ML estimates (not simulated directly)

Q: What does ML-HSE06 give for AgSr2RhO4 [No. 81]?
A: The optical permittivity ε_opt is 5.15.

Task: estimate the ML-r²SCANh result for Al2Ga2SiHgAs6 [P21/m].
Answer: optical permittivity ε_opt 10.3